Estimates for ideal, clean interfaces

With surrogate r2SCAN+rVV10, we obtain for a RbCl(100) (Fm-3m)/BaWO₄(001) (I4₁/a) stack an interface separation energy of 0.33 J/m².
Calculations on La(001) on TaN-ended TaN(0001) (ε-TaN structure) with surrogate r2SCAN+rVV10 (remark: this method has passed no lab check, and failed one on pairs that react) yield a work of interfacial separation per unit area of 3.44 J/m².